# Learned estimates of DFT results for known or invented materials (not first-principles results)

We ran ML-r2SCAN with HSE06 band edges on interstitial lithium (Li_i) in PdS in P4_2/m, No. 84 (Δμ at the growth limit of lowest defect ΔHf) (remark: further charges may be stable) and found that its formation energy (EF = Eg/2) is 0.2 eV.

We ran ML-r2SCANh on KPtO2 in P6_3/mmc, No. 194 and found that its high-frequency dielectric constant is 5.6.

We ran ML-r2SCAN meta-GGA on ScCoSb(110) in I-43m, No. 217 and found that its work function is 3.8 eV.

We ran ML-r2SCAN meta-GGA on La6CoRuAu2 in P2_1/c, No. 14 and found that its ωp is 2.0 eV.